Approximate values from a learned model for materials that may not exist.

When FeTh2N4 [I4/mmm, tetragonal] is calculated with ML-DFT (r2SCAN) (remark: without LO-TO splitting), the ω_max(Γ) is 631 cm^-1.